Machine-learning estimates, not calculations

Calculations on a film of orthorhombic Pd$_{3}$Te$_{2}$(010) on tetragonal Ca$_{2}$ZnN$_{2}$(001) with surrogate r2SCAN+rVV10 (remark: this method failed a lab check: work of separation) yield an interfacial work of separation of 1.23 J m⁻².
With surrogate r2SCAN+rVV10, we obtain for the Ir(001)/TiAl-terminated Ti$_{3}$AlC(001) (antiperovskite structure) interface (remark: this method has passed no lab check, and failed one on pairs that react) an interfacial work of separation of 5.52 J m⁻².
With surrogate r2SCAN+rVV10, we obtain for a film of B2 HoRh(100) on tetragonal CoPt(101) an interfacial work of separation of 3.93 J m⁻².
With surrogate r2SCAN+rVV10, we obtain for a film of trigonal Ti$_{3}$O(0001) on monoclinic Co$_{2}$Al$_{9}$(001) an interfacial work of separation of 4.11 J m⁻².
With surrogate r2SCAN+rVV10, we obtain for a film of trigonal SiTe$_{2}$(0001) on trigonal Se(10$\bar{1}$0) (remark: this method failed a lab check: work of separation) an interfacial work of separation of 0.24 J m⁻².
With surrogate r2SCAN+rVV10, we obtain for a film of B20 PdGa(110) on B2 YAg(110) an interfacial work of separation of 3.15 J m⁻².
With surrogate r2SCAN+rVV10, we obtain for P42/mnm Ti2N(210) on Pnma LaAsTe(001) (remark: this method failed a lab check: work of separation) an interfacial work of separation of 1.77 J m⁻².
Calculations on I4/mmm Bi2O2Te(103) on I4/mmm Tb2O2Te(103) with surrogate r2SCAN+rVV10 yield an interfacial work of separation of 1.31 J m⁻².
With surrogate r2SCAN+rVV10, we obtain for a film of fcc Al(111) on hexagonal Pd$_{2}$Ge(11$\bar{2}$1) an interfacial work of separation of 2.64 J m⁻².
With surrogate r2SCAN+rVV10, we obtain for a film of rhombohedral PdCoO$_{2}$(0001) on cubic YH$_{2}$(111) an interfacial work of separation of 4.76 J m⁻².
Calculations on a film of rhombohedral LaCuO$_{3}$(10$\bar{1}$4) on tetragonal AlInP$_{2}$(100) [zincblende (110)] with surrogate r2SCAN+rVV10 (remark: this method failed a lab check: work of separation) yield an interfacial work of separation of 3 J m⁻².
Calculations on P42/nmc HfO2(001) on Pbca PdS2(001) with surrogate r2SCAN+rVV10 yield an interfacial work of separation of 0.33 J m⁻².
With surrogate r2SCAN+rVV10, we obtain for a film of cubic ScSe(100) on cubic BaNbO$_{3}$(100) an interfacial work of separation of 1.29 J m⁻².
Calculations on a film of cubic TiC(100) on cubic ZnSe(110) with surrogate r2SCAN+rVV10 (remark: this method failed a lab check: work of separation) yield an interfacial work of separation of 0.5 J m⁻².
Calculations on R32 Ni3Se2(01-12) on Fm-3m Cu(100) with surrogate r2SCAN+rVV10 yield an interfacial work of separation of 1.52 J m⁻².
With surrogate r2SCAN+rVV10, we obtain for a film of cubic TmMg(110) on orthorhombic MoO$_{3}$(100) (remark: this method failed a lab check: work of separation) an interfacial work of separation of 4.59 J m⁻².